Machine-learning estimates, not calculations

Task: estimate the ML-predicted HSE06 result for an In–O defect pair (In_Hf–Oᵢ) in monoclinic hafnia (P2₁/c) (remark: shallow levels aren't counted).
Answer: trap level E_t − E_v (-/3-) 2.7 eV

Q: What does ML-estimated HSE06 give for a Ga–Sn defect pair (Ga_P–Sn_In) in zinc-blende indium(III) phosphide (F-43m) (remark: shallow levels aren't counted)?
A: The trap level E_t − E_v (+/0) is 0.47 eV.